ML-r²SCAN predicts that MnAg$_{3}$Zn$_{4}$ (space group No. 123) has a colour CIELAB (L*) of 84.4.